Values estimated by a neural network for real and hypothetical materials.

Q: What does ML-r²SCAN+rVV10 shifted to the HSE06 gap give for ZnHBr [Cmc2$_1$, orthorhombic]?
A: The index of refraction at 589 nm is 1.9.

Task: estimate the ML-r²SCAN shifted to the HSE06 gap result for NaAgN$_2$O$_6$ [C2/c, monoclinic].
Answer: index of refraction at 589 nm 1.7

Task: estimate the ML-r²SCAN+rVV10 shifted to the HSE06 gap result for Rb$_3$SbAs$_2$ [Pm, monoclinic].
Answer: index of refraction at 589 nm 3.1

Q: What does ML-r²SCAN+U shifted to the HSE06 gap give for YMnO$_4$ (yttrium manganese oxide) [C222$_1$, orthorhombic]?
A: The index of refraction at 589 nm is 2.3.

Q: What does ML-r²SCAN+rVV10 shifted to the HSE06 gap give for Cs$_5$Br$_4$F [I4/mmm, tetragonal]?
A: The index of refraction at 589 nm is 1.6.

Task: estimate the ML-r²SCAN+rVV10 shifted to the HSE06 gap result for Ca4NSe2Br [P2/m].
Answer: index of refraction at 589 nm 2.3

Task: estimate the ML-r²SCAN+rVV10 shifted to the HSE06 gap result for NpCs$_2$Br$_5$Cl [I4mm, tetragonal].
Answer: index of refraction at 589 nm 1.8

Task: estimate the ML-r²SCAN shifted to the HSE06 gap result for NiAs$_2$UO$_9$ [P2$_1$, monoclinic].
Answer: index of refraction at 589 nm 1.9

Q: What does ML-r²SCAN shifted to the HSE06 gap give for Na$_4$ZrW$_4$O$_{16}$ (sodium zirconium tungsten oxide) [I4$_1$/a, tetragonal]?
A: The index of refraction at 589 nm is 1.9.

Q: What does ML-r²SCAN+rVV10 shifted to the HSE06 gap give for Cs3FeS3 [P21/c]?
A: The index of refraction at 589 nm is 2.2.

Task: estimate the ML-r²SCAN+rVV10 shifted to the HSE06 gap result for HgKBrCl$_2$ [Cmcm, orthorhombic].
Answer: index of refraction at 589 nm 1.9

Q: What does ML-r²SCAN+rVV10 shifted to the HSE06 gap give for O$_5$F$_4$N$_4$S [Ibam, orthorhombic]?
A: The index of refraction at 589 nm is 1.7.